Machine-learning estimates, not calculations

Q: What does estimated HSE06 give for the Sc$_\text{Hf}$–N$_\text{O}$ center in monoclinic HfO$_{2}$ (P2$_{1}$/c)?
A: The binding energy (positive if they attract) (between neutral defects) is 1.64 eV.